Estimates for ideal, clean interfaces

film of Al(110) on HgF2(110) / estimated r²SCAN+rVV10 (remark: this method failed a lab check: work of separation) / separation work: 3.58 J/m²
film of ZrIr3(111) on Yb(111) / estimated r²SCAN+rVV10 / separation work: 3.2 J/m²
film of YFeO3(100) on BiAlO3(11-20) / estimated r²SCAN+rVV10 / separation work: 3.09 J/m²
film of Co2FeAl(110) on CoGe2(110) / estimated r²SCAN+rVV10 / separation work: 3.4 J/m²
CuZn(110) on CaMoO4(112) (scheelite structure) / estimated r²SCAN+rVV10 (remark: this method failed a lab check: a work of adhesion's change between two substrates) / ideal work of separation (W_sep): 0.52 J/m²
film of MoSi2(101) on PtSe2(0001) / estimated r²SCAN+rVV10 / separation work: 0.85 J/m²
film of CoB(210) on Fe(110) / estimated r²SCAN+rVV10 / separation work: 4.86 J/m²
film of ThSe(100) on Ag2F(10-10) / estimated r²SCAN+rVV10 / separation work: 2.71 J/m²
film of Ir(111) on ScPt(110) / estimated r²SCAN+rVV10 / separation work: 4.12 J/m²
Pm-3m NdZn(111) on P-6m2 GaSe(0001) / estimated r²SCAN+rVV10 (remark: this method failed a lab check: work of separation) / separation work: 1.32 J/m²
Pca21 ZrO2(100) on R-3 BaSnF6(01-12) / estimated r²SCAN+rVV10 / separation work: 1.11 J/m²
film of Ni3Si(100) on Mo2C(111) / estimated r²SCAN+rVV10 / separation work: 4.72 J/m²
P4/mmm MnPt(110) on Pnma LaCrO3(110) / estimated r²SCAN+rVV10 (remark: this method failed a lab check: work of separation) / separation work: 1.67 J/m²
film of Ru5Si3(010) on Ni2B(101) / estimated r²SCAN+rVV10 / separation work: 4.21 J/m²
film of Nb(110) on Sr4P2O(110) / estimated r²SCAN+rVV10 (remark: this method failed a lab check: work of separation) / separation work: 1.12 J/m²
film of NbGe2(0001) on K2PdCl6(111) / estimated r²SCAN+rVV10 (remark: this method failed a lab check: work of separation) / separation work: 1.23 J/m²